At the ML-r2SCAN with HSE06 band edges level, an Al_Hf center in SrHfO3 [No. 148] (in the growth that favours it most) (remark: further charges may be stable) shows a formation energy with Fermi level at valence band top (charge +1) of 1.61 eV.
At the ML-r2SCAN with HSE06 band edges level, a v_Sb center in MgSiSb2 [No. 122] (in the growth that favours it most) (remark: further charges may be stable) shows a formation energy with Fermi level at valence band top (charge +1) of 2.33 eV.
At the ML-r2SCAN with HSE06 band edges level, a Cu_Mg center in MgGeAs2 [No. 122] (in the growth that favours it most) (remark: further charges may be stable) shows a formation energy with Fermi level at valence band top (charge +1) of 1.12 eV.
According to ML-r2SCAN with HSE06 band edges, a Nd_Ca center in Mg2CaAlN3 [No. 123] (in the growth that favours it most) (remark: further charges may be stable) has a formation energy with Fermi level at valence band top (charge +1) of -1.43 eV.
According to ML-r2SCAN with HSE06 band edges, a N_S center in SrThS3 [No. 62] (in the growth that favours it most) (remark: further charges may be stable) has a formation energy with Fermi level at valence band top (charge +1) of 1.73 eV.
At the ML-r2SCAN with HSE06 band edges level, a Sb_Sn center in SrSnF6 [No. 148] (in the growth that favours it most) (remark: further charges may be stable) shows a formation energy with Fermi level at valence band top (charge +1) of -4.71 eV.
At the ML-r2SCAN with HSE06 band edges level, interstitial Cs in CsInSiO4 [C2221] (in the growth that favours it most) (remark: further charges may be stable) shows a formation energy with Fermi level at valence band top (charge +1) of -1.69 eV.
At the ML-r2SCAN+rVV10 with HSE06 band edges level, In vacancy in KIn7Sn7Se12S10 [P-1] (in the growth that favours it most) (remark: further charges may be stable) shows a formation energy with Fermi level at valence band top (charge +1) of 1.07 eV.
At the ML-r2SCAN with HSE06 band edges level, a H_i center in GaAl2P3 [No. 9] (in the growth that favours it most) (remark: further charges may be stable) shows a formation energy with Fermi level at valence band top (charge +1) of 0.90 eV.
At the ML-r2SCAN+rVV10 with HSE06 band edges level, a Br_Se center in Y2Se3 [No. 70] (in the growth that favours it most) (remark: further charges may be stable) shows a formation energy with Fermi level at valence band top (charge +1) of -1.65 eV.
According to ML-r2SCAN with HSE06 band edges, Pt on Ta's site in Ta2Pt3S8 [Pbam] (in the growth that favours it most) (remark: further charges may be stable) has a formation energy with Fermi level at valence band top (charge +1) of 1.92 eV.
At the ML-r2SCAN+rVV10 with HSE06 band edges level, a Rh_Se center in MgZnTeSe [No. 160] (in the growth that favours it most) (remark: further charges may be stable) shows a formation energy with Fermi level at valence band top (charge +1) of 2.02 eV.
At the ML-r2SCAN with HSE06 band edges level, a P_Ge center in Zr3GeO8 [No. 121] (in the growth that favours it most) (remark: further charges may be stable) shows a formation energy with Fermi level at valence band top (charge +1) of -3.16 eV.
At the ML-r2SCAN with HSE06 band edges level, Al on Zr's site in ZrO2 [P42/nmc] (in the growth that favours it most) (remark: further charges may be stable) shows a formation energy with Fermi level at valence band top (charge +1) of 0.83 eV.
At the ML-r2SCAN with HSE06 band edges level, an O_i center in CaHf4O9 [No. 5] (in the growth that favours it most) (remark: further charges may be stable) shows a formation energy with Fermi level at valence band top (charge +1) of 1.54 eV.
According to ML-r2SCAN with HSE06 band edges, a C_O center in MgGeO3 [No. 61] (in the growth that favours it most) (remark: further charges may be stable) has a formation energy with Fermi level at valence band top (charge +1) of 2.18 eV.
At the ML-r2SCAN with HSE06 band edges level, a N_O center in Bi2O3 [No. 14] (in the growth that favours it most) (remark: further charges may be stable) shows a formation energy with Fermi level at valence band top (charge +1) of 2.59 eV.
According to ML-r2SCAN with HSE06 band edges, a Bi_i center in Nd3BiO6 [No. 148] (in the growth that favours it most) (remark: further charges may be stable) has a formation energy with Fermi level at valence band top (charge +1) of 2.43 eV.
According to ML-r2SCAN+rVV10 with HSE06 band edges, a Ga_Ti center in Ba2TiS4 [No. 11] (in the growth that favours it most) (remark: further charges may be stable) has a formation energy with Fermi level at valence band top (charge +1) of 0.15 eV.
According to ML-r2SCAN with HSE06 band edges, a H_i center in Cd3SnS5 [No. 129] (in the growth that favours it most) (remark: further charges may be stable) has a formation energy with Fermi level at valence band top (charge +1) of -0.47 eV.
At the ML-r2SCAN with HSE06 band edges level, an In_Nb center in monoclinic SrNb2O6 (in the growth that favours it most) (remark: further charges may be stable) shows a formation energy with Fermi level at valence band top (charge +1) of 2.08 eV.
At the ML-r2SCAN with HSE06 band edges level, a H_i center in Ca6SnO8 [No. 225] (in the growth that favours it most) (remark: further charges may be stable) shows a formation energy with Fermi level at valence band top (charge +1) of -2.11 eV.
According to ML-r2SCAN with HSE06 band edges, a Cr_P center in Li4SrP2 [No. 166] (in the growth that favours it most) (remark: further charges may be stable) has a formation energy with Fermi level at valence band top (charge +1) of 0.67 eV.
At the ML-r2SCAN+rVV10 with HSE06 band edges level, a Si_As center in SiAs4Se8 [No. 2] (in the growth that favours it most) (remark: further charges may be stable) shows a formation energy with Fermi level at valence band top (charge +1) of 0.55 eV.